Estimates, from a fitted model

For each compound: ML-estimated band gap [electronvolts]; ML-estimated polycrystalline bulk modulus [GPa]; ML-estimated θ_D [K]; ML-estimated heat of formation [eV per atom]; ML-estimated atomic volume [Å³]
In3SeTe2 0.53 36 170 -0.45 28.8
FeCuS0.02O1.98 (R-3m) 1.29 150 420 -1.32 11.39
calcium arsenide (Ca5As3) 1.15 48 310 -1.24 26.7
La1.95Dy0.05Ga0.33SbS5 1.85 53 260 -1.66 24.1
barium titanium indium telluride (Ba2TiInTe5) 0.68 30 170 -1.23 34.0
GeSe0.96Ga0.04 1.21 34 220 -0.28 23.6
lanthanum praseodymium arsenide (La0.6Pr0.4As2) 0.48 67 270 -1.14 24.3
SmPS3.4O0.6 3.19 46 280 -1.52 21.8